Estimates for ideal, clean interfaces

* ThGe(100)/MgGeAs2(001) interface: ML-predicted r2SCAN+rVV10 (remark: this method failed a lab check: work of separation) separation work 1.67 J/m^2
* Fd-3m ZrW2(100) on P63mc ZnO(10-10): ML-predicted r2SCAN+rVV10 (remark: this method failed a lab check: work of separation) separation work 2.94 J/m^2
* LaPb3(110)/AgSbF6(110) interface: ML-predicted r2SCAN+rVV10 (remark: this method failed a lab check: work of separation) separation work 3.07 J/m^2
* BaMoO3(100)/Nb5B6(010) interface: ML-predicted r2SCAN+rVV10 separation work 3.52 J/m^2
* Ti(10-11)/InBO3(10-14) interface: ML-predicted r2SCAN+rVV10 (remark: this method failed a lab check: work of separation) separation work 3.33 J/m^2
* Cr(111)/ErMg(111) interface: ML-predicted r2SCAN+rVV10 separation work 2.91 J/m^2
* YSF(0001)/Ge(111) interface: ML-predicted r2SCAN+rVV10 separation work 0.74 J/m^2
* NdZn(111)/KF(100) interface: ML-predicted r2SCAN+rVV10 (remark: this method failed a lab check: work of separation) separation work 0.56 J/m^2